Surrogate-model predictions (not simulated directly).

With ML-DFT (r2SCAN), we obtain for Sn2Pd4RuIn3 [#115] an ε″ (interband, 3 eV) of 9.9. Calculations on Nb2IrSi2 [#127] with ML-DFT (r2SCAN) yield a L* (CIELAB colour) of 77.0. With ML-DFT (r2SCAN), we obtain for MgPtZn11 [#12] a width of the energy range where the principal components of Re ε differ in sign of 0.000 eV. With ML-DFT (r2SCAN), we obtain for Mg2LaNbN4 [#31] a frequency of the highest polar LO mode of 835 cm-1.